Neural-network predictions for possibly hypothetical materials (not calculations)

K2InI5·H2Ca (Pnma, no. 62) by ML-HSE06 => predicted bandgap energy 3.63 eV
K3Ba2ScO6 (Cc) by ML-HSE06 => predicted bandgap energy 3.88 eV
PbBa26O27 (F-43m, no. 216) by ML-DD-RSH-CAM with spin-orbit coupling => predicted bandgap energy 3.93 eV
Ba3Na5Ca2Sb3As2 (P-1) by ML-HSE06 => predicted bandgap energy 1.56 eV
Fe3I4BrF (P3m1, no. 156) by ML-evGW0 => predicted bandgap energy 2.46 eV
Sr15OsO16 (Cmmm) by ML-HSE06 => predicted bandgap energy 2.67 eV
Na3NbSe4 (I-43m, no. 217) by ML-HSE06 => predicted bandgap energy 1.93 eV
BaSO4 (I41/amd) by ML-HSE06 => predicted bandgap energy 7.54 eV
ordered Cd0.4Hg0.2Zn0.4Se (Cmc21, no. 36) by ML-HSE06 => predicted bandgap energy 1.41 eV
HfAgAsO (P4/nmm) by ML-HSE06 => predicted bandgap energy 0.55 eV
Y7Sc2V3AsPd2O8 (Pm, no. 6) by ML-HSE06 => predicted bandgap energy 0.00 eV
K4MgP2 (R-3m, no. 166) by ML-HSE06 => predicted bandgap energy 1.41 eV
Hg4Ru6O19 (I23, no. 197) by ML-HSE06 => predicted bandgap energy 0.74 eV
Rb2CuHgCl6 (I4/mmm) by ML-HSE06 => predicted bandgap energy 2.31 eV
Sr3MnTa2O9 (P-3m1) by ML-HSE06 => predicted bandgap energy 2.99 eV
Fr2GaRhF10 (P-3m1, no. 164) by ML-HSE06 => predicted bandgap energy 2.20 eV